Machine-learned estimates follow: all values approximate what the named method would give, and none is a calculation or measurement. Some random noise has been added.

When the Bi<sub>Zn</sub>–N<sub>O</sub> center in B4 ZnO is treated with surrogate HSE06 hybrid DFT, the pairing energy (neutral pair from neutral constituents, positive = bound) is about 2.00 eV.
If surrogate HSE06 hybrid DFT is used for As on Ge's site next to interstitial S in zinc-blende SiGe (F-43m, an ordered alloy), the resulting pairing energy for neutral defects (> 0 is attractive) is 0.8 eV.
Evaluating the separation energy per unit area (after relaxation, impurity kept on the side that minimizes the energy) for Pd(001) on baddeleyite-structured ZrO<sub>2</sub>(-111) with 13.5 boron atoms per square nanometre where the two meet (remark: not checked against measurements) with surrogate r2SCAN meta-GGA gives 1.0 J m⁻².
Applied to Pd(111) deposited over nitrogen at a dose of 9.8e14 cm^-2 on SrSnO<sub>3</sub>(001) (remark: this method failed a lab check: a work of adhesion's change between two substrates), surrogate r²SCAN+rVV10 gives the work of separation (relaxed separated slabs minus the joined interface, per unit area, with the impurity on its preferred side) as about 0.3 J m⁻².
Evaluating the neutral-interstitial binding energy for the complex formed when an extra fluorine atom between lattice sites joins a vacancy decorated with one Ga on adjacent substitutional sites in Ge with surrogate HSE06 hybrid DFT gives 2.4 eV.
Based on surrogate r2SCAN meta-GGA, the segregation energy (energy change on moving the dopant from inside the semiconductor to its most stable interface site) for an interface between Hf<sub>2</sub>Pd and Si(001) containing the sulfur interstitial (remark: an idealized interface) is estimated at -3.6 eV.
At the surrogate r2SCAN meta-GGA level, the interface segregation energy (lowest-energy interface site minus semiconductor bulk site) for an interface between NiAs and Ge(001) containing the indium-on-Ge substitution (remark: an idealized interface) is -1.05 eV.
At the surrogate r2SCAN meta-GGA level, the interfacial work of separation for Ir(111) in contact with ZnO(10-10) across an interface containing 3.0 atoms of carbon per square nanometre (remark: not checked against measurements) is 1.4 J m⁻².
The surrogate HSE06 hybrid DFT prediction for the pairing energy (neutral pair from neutral constituents, isolated defects minus complex) of the Mo-Cl pair ($\mathrm{Mo_{Ge}}$–$\mathrm{Cl_{i}}$) in tetragonal GeO$_2$ is 1.46 eV.
Evaluating the interface segregation energy (lowest-energy interface site minus semiconductor bulk site) for indium at a site normally held by Si located at the Si(001)/amorphous Ho<sub>2</sub>Si<sub>2</sub>O<sub>7</sub> boundary (remark: an idealized interface; a learned potential made the glass) with surrogate r2SCAN meta-GGA gives 0.19 eV.
Our surrogate HSE06 hybrid DFT estimate of the binding energy (cost of moving the two defects far apart, all species neutral) for one hydrogen atom adsorbed on the sheet and one zirconium atom adsorbed on the sheet on neighbouring sites in 1L MoSe<sub>2</sub> is 1.3 eV.
What does surrogate HSE06 hybrid DFT give for the association energy (positive = bound) for neutral defects of a complex of Be at a substitutional site and O in an interstitial position in diamond-cubic Ge? 1.3 eV.
Checked the surrogate HSE06 hybrid DFT binding energy (positive if they attract) (between neutral defects) for the In_Si–Sn_Ge pair in zinc blende SiGe (#216, an ordered alloy) and got 0.4 eV.
